Estimated by a model fitted to DFT

## Fm-3m Cu(110) on I4/mcm TiSb2(110)
ML-predicted r2SCAN+rVV10 results
W_sep: 2.34 J/m2